Surrogate-model predictions

{"formula": "MgAg (111) (Pm-3m)/TaNi2 (110) (I4/mmm) stack", "xc": "surrogate r²SCAN+rVV10", "ideal work of separation [J/m²]": 2.96}
{"formula": "Cu2CdSnTe4 (001) (I-42m)/SiC (100) (F-43m) stack", "xc": "surrogate r²SCAN+rVV10", "ideal work of separation [J/m²]": 2.57}
{"formula": "HfB2 (10-11) (P6/mmm)/Pr (0001) (P63/mmc) stack", "xc": "surrogate r²SCAN+rVV10", "ideal work of separation [J/m²]": 2.84}
{"formula": "TaIr3 (111) (Pm-3m)/Nb2GaC (0001) (P63/mmc) stack", "xc": "surrogate r²SCAN+rVV10", "ideal work of separation [J/m²]": 5.77}
{"formula": "TaMoN (001) (P4/nmm)/PtIn2 (110) (Fm-3m) stack", "xc": "surrogate r²SCAN+rVV10", "ideal work of separation [J/m²]": 1.42}
{"formula": "film of Rh (001) on B-terminated Mo2B (001) (CuAl2 structure)", "xc": "surrogate r²SCAN+rVV10", "remark": "this method has passed no lab check, and failed one on pairs that react", "ideal work of separation [J/m²]": 5.4}
{"formula": "SiTe2 (0001) (P-3m1)/CuAlO2 (11-20) (R-3m) stack", "xc": "surrogate r²SCAN+rVV10", "remark": "this method failed a lab check: work of separation", "ideal work of separation [J/m²]": 0.49}
{"formula": "TbZn (100) (Pm-3m)/Nb (100) (Im-3m) stack", "xc": "surrogate r²SCAN+rVV10", "ideal work of separation [J/m²]": 3.24}